Estimates, from a fitted model

ML-estimated nanoindentation hardness [gigapascals]:
Mn7SiSe12 (I4_1/acd, tetragonal) | 2.41
Si0.96Te0.04 | 8.6
TiNi12 | 2.79
Ir3Mo7 | 8.4
MnCoPd | 3.09
Y2In5Ni3 (Ibam, orthorhombic) | 3.77
ZrNbHfTaNiC5 | 16.3
cobalt indate | 8.3